Estimates, from a fitted model

For each compound: ML-estimated transverse sound speed [km s⁻¹]; ML-estimated highest zone-centre phonon frequency [cm⁻¹]; ML-estimated hardness [GPa]; ML-estimated formation enthalpy [eV/atom]
Ag7AlSe5 = 1.38, 340, 1.0, -0.31
LiCoBi = 1.77, 360, 2.5, -0.16
Al0.1Ca2.99Co1.9Ge3Mg0.01O12 = 3.91, 820, 10, -2.38
Ca0.6Ba0.4FeAs2 = 2.61, 280, 3.9, -0.73
Ag2SnTe2Se = 1.33, 220, 1.1, -0.20
ZrTeRh = 2.22, 230, 4.4, -0.89
Dy(SiBi)3 = 1.85, 380, 2.7, -0.23
Sb2SnSr [I-42d] = 1.69, 180, 2.0, -0.54
Hf0.112Zr1.008Ir0.98Sb0.9 = 2.54, 220, 7.8, -1.03
O3Ni0.9Cu0.1Eu0.87 = 3.10, 610, 10, -2.14
P3Pd = 3.40, 480, 9, -0.33
K8Cd16.54Cu1.46Sb28 = 1.60, 190, 1.5, -0.21
Ru5C3Se4Cl4 [P21/c] = 1.91, 1400, 3.1, -0.25
Mg2.96Y0.04Sb2 = 1.97, 250, 0.62, -0.50
Dy2PtS2Se3 = 1.99, 310, 2.7, -1.45
LaPd9Ge4 = 1.95, 250, 5.2, -0.66